Estimates only: a machine-learned model predicted what each named method would give, and no value below is a calculation or measurement. Some random noise has been added.

For a system consisting of Pt(001) on Pd2Si(11-21) (Fe2P structure) with B at 8.5 atoms per nm² trapped beneath the film (remark: not checked against measurements), the estimated r2SCAN relaxed work of separation (cost per unit area of detaching the film, with the impurity on the more favourable face) is 2.0 J/m².
Estimated r2SCAN+rVV10 puts the relaxed interfacial work of separation for an overlayer of Au(111) on rutile-type SnO2(101) with 1.8 atoms of Si per square nanometre at the buried interface (remark: this method failed a lab check: a work of adhesion's change between two substrates) at 0.4 J/m2.
When the Ag(111)/N-ended ε-Fe2N-type Ta2N(-12-11) interface with 12.7 atoms/nm² of O (remark: this method has passed no lab check, and failed one on pairs that react) is treated with estimated r2SCAN+rVV10, the interfacial work of separation is 1.0 J/m2.
For Cu(111) on rutile-type TiO2(110) with B at an areal density of 11.8 nm^-2 between them (remark: this method failed a lab check: a work of adhesion's change between two substrates), the estimated r2SCAN+rVV10 relaxed separation work (lower of the values for leaving the impurity on the film or on the substrate) is about 1.18 J/m2.
In this work, the impurity-modified work of separation for Pb(001) on FeSi-type RhSi(110) with 8.6e14 atoms/cm² of N between them (remark: this method has passed no lab check, and failed one on pairs that react) at the estimated r2SCAN+rVV10 level is about 1.3 J/m2.
The estimated r2SCAN data give the relaxed work of separation for lithium niobate-type LiTaO3(10-10) covered first with N at 4.3 atoms per nm² and then with Tl(0001) (remark: not checked against measurements) as 0.20 J/m².
Using estimated r2SCAN, we find that the work of adhesion (energy per area to part the interface into relaxed surfaces, leaving the impurity where the energy is lower) for a layer of Al(111) on a substrate of Li2O(111) (antifluorite structure) with 6.3 atoms of O per square nanometre sandwiched between them (remark: not checked against measurements) is about 0.4 J/m2.
The estimated r2SCAN+rVV10 functional places the film-substrate work of separation (including relaxation, with the impurity remaining on the surface where it is more stable) for a layer of Fe(110) on a substrate of Pt-ended PtCoO2(0001) (delafossite structure) with 1.3e15 Ti atoms per square centimetre sandwiched between them (remark: this method has passed no lab check, and failed one on pairs that react) at 6.23 J/m².
